These calculated values have been blurred a little, so none is exact

Task: estimate the approximate HSE06 result for interstitial C next to interstitial F in 4H-SiC (P63mc) (remark: the host may rearrange around C_i–F_i(0)).
Answer: transition level above valence band (0/-1) 2.26 eV